Estimated by a model fitted to DFT

FePd(001)/K3OI(110) interface | surrogate r2SCAN+rVV10 (remark: this method failed a lab check: work of separation) | work of interfacial separation: 0.57 J m⁻²